{"formula": "BeSnN2", "sg": "P3m1", "xc": "ML-GW (G0W0 from HSE06)", "predicted band gap [eV]": 3.4}
{"formula": "TeH10As4O16", "sg": "P-1", "xc": "ML-HSE06", "predicted band gap [eV]": 5.3}